Surrogate-model predictions

formula	system	method	binding energy in the neutral charge state [eV]
monoclinic HfO2	yttrium substituting for hafnium paired with a Co_i interstitial	ML-estimated HSE06	4.06